- RaGeS3 (P21/c), neutral Ge vacancy, Ge-rich: ML-r²SCAN+rVV10 defect formation energy 2.5 eV
- P-3m1 Ni2In3(01-11) on P63/mmc K3As(10-10), fit 2: ML-r²SCAN+rVV10 with HSE06 band edges (remark: this method failed a lab check) n-type Schottky barrier 0.0 eV
- TlGeS (No. 166), (0001) surface plane: ML-rev-vdW-DF2 work function 3.8 eV
- Ni3Co2 (No. 115): ML-r²SCAN+rVV10 shear modulus μ 105 GPa
- SnTa5B2 (No. 140): ML-r²SCAN bulk resistivity at room temperature 33 μΩ-cm
- PtMnSi (No. 189): ML-r²SCAN shear modulus μ 61 GPa
- Ge22PdPtO48 (P63cm): ML-r²SCAN shear modulus μ 126 GPa
- Hf (Im-3m), dilute Zn solute: ML-r²SCAN ΔH_sol (elemental solute reference) 0.0 eV
- In4Rb14O13 (No. 14): ML-HSE estimated energy gap 3.1 eV
- non-crystalline 29Ga2O3-42.6ZnO-28.4WO3 (mol%): ML-r²SCAN+rVV10 (remark: a learned potential made the glass) ΔEf -2.0 eV/atom
- ZnNaSb (No. 194): ML-r²SCAN and r²SCAN+rVV10 static dielectric constant 17
- AmIn2S4 (No. 66): ML-r²SCAN+rVV10 formation energy from the elements -1.2 eV/atom
- interface of In0.125Al0.3125Ga0.5625N with In0.1875Al0.8125N, pseudomorphic on GaN(0001): ML-HSE06 + SOC (remark: this method failed a lab check) CBO (In0.1875Al0.8125N relative to In0.125Al0.3125Ga0.5625N) 0.3 eV
- Fe3Al2Si4 (001) [Cmcm]/Nb2O5 (100) [C2/c] interface: ML-r²SCAN+rVV10 with HSE06 band edges (remark: this method failed a lab check) n-type Schottky barrier 0.3 eV
- TcCo18AlLuB3 (No. 156): ML-r²SCAN formation energy from the elements -0.1 eV/atom
- C impurity in Al at T = 500 K: ML-r²SCAN GB segregation free energy -0.5 eV
- RbCaCO3F (No. 189): ML-HSE ε∞ 2.3
- Sb5Ge (No. 65), (010) surface plane: ML-r²SCAN work function 4.4 eV
- Mn3Ba2Sb2O2 (No. 139): ML-r²SCAN compression modulus 59 GPa
- TiCu2Al/4H-SiC (000-1) metal-semiconductor junction: ML-r²SCAN with HSE06 band edges (remark: this method failed a lab check) n-type Schottky barrier 1.6 eV
- RhCo4Fe (No. 123): ML-r²SCAN, quasi-harmonic to first order mean linear thermal expansion coefficient at 300 K from r2SCAN 9 ×10⁻⁶ K⁻¹
- Cu4GeP10 (No. 160), 300 K: ML-r²SCAN isotope-pure lattice thermal conductivity (LTC) 2.6 W m-1 K-1
- non-crystalline 82.4WO3-17.6Y2O3 (mol%): ML-r²SCAN+rVV10 (remark: a learned potential made the glass) density 5.7 g/cm³
- non-crystalline 66.7SiO2-20K2O-8.7Na2O-4.7B2O3 (mol%): ML-r²SCAN+rVV10 (remark: a learned potential made the glass) ΔEf -2.7 eV/atom
- Th3ZnNi2O9 (I-4): ML-r²SCAN+U shear modulus μ 66 GPa
- Be4SiN4 (Pmm2): ML-r²SCAN estimated energy gap 3.6 eV
- non-crystalline Ge28Te18Si15Se39: ML-r²SCAN with HSE06's shift (remark: a learned potential made the glass; this method failed a lab check) estimated Tauc optical gap 1.1 eV
- Sb2PdSe6 (C2/m): ML-r²SCAN+rVV10, from the Fermi surface average plasma frequency 1.8 eV
- a-SiO2/a-HfO2 interface with B–Pa oxide interlayer (cation ratio 75:25): ML-r²SCAN (remark: a learned potential made the glass; this method failed a lab check; the HfO2 is largely crystalline) ΔVth -0.22 V
- amorphous Ge76Al24 oxide: ML-r²SCAN+rVV10 (remark: a learned potential made the glass) Young's modulus 57 GPa
- GaSb/GaAs0.0625Sb0.9375 on GaSb(001): ML-HSE06 + SOC (remark: this method failed a lab check) CBO (GaAs0.0625Sb0.9375 relative to GaSb) -0.1 eV
- non-crystalline 87.5SiO2-4.2Al2O3-8.3SrO (mol%): an ML model of a learned potential density 2.4 g/cm³